Approximate values from a learned model for materials that may not exist:

Q: What does ML-r²SCAN+rVV10 give for melt-quenched amorphous In24.6Mg11Zn8.3O56.1 (remark: a learned potential made the glass)?
A: The Young's modulus is 110 GPa.

Q: What does ML-r²SCAN+U and HSE06 give for FeMoO4Br [P4/nmm, #129]?
A: The static dielectric constant is 10.

Task: estimate the ML-r2SCAN result for Ge4N2O5 [P21/m, #11].
Answer: electronic permittivity 3.4

Task: estimate the ML-RPBE result for Sc2FeSb4 (001) [P-4m2, #115].
Answer: adsorption energy of Cl by RPBE -1.1 eV

Task: estimate the ML-r²SCAN+rVV10 with HSE06 band edges result for a film of Ir (001) on Sr-terminated SrHfO3 (010).
Answer: electron barrier 2.6 eV

Q: What does ML-r²SCAN+rVV10 give for amorphous Si68Al22Ba10 oxide (remark: a learned potential made the glass)?
A: The density is 2.7 g/cm³.

Q: What does ML-r2SCAN give for AuCu deposited on N-terminated diamond (110)?
A: The interface energy is 5.1 J/m².

Q: What does ML-RPBE give for SrAuGe (10-12) [P63mc, #186]?
A: The adsorption energy of H by RPBE is -0.1 eV.

Q: What does ML-r2SCAN give for a pair of Cd_Au and Au_Cd antisite defects in CdAu2F12 [C2/c, #15] (charge: 0)?
A: The energy to exchange two nearby atoms is 3.3 eV.

Q: What does ML-HSE06 give for LaSnH [Cmcm]?
A: The formation energy is -0.8 eV per atom.

Task: estimate the ML-HSEsol result for NaAl3SnSb2 [Imm2, #44].
Answer: formation energy -0.2 eV per atom

Q: What does ML-r²SCAN+rVV10 with HSE06 band edges give for Mg(Al) in AgCd2AlTe4 [I-42m, #121] (remark: further charges may be stable)?
A: The transition level above valence band (0/-1) is 0.1 eV.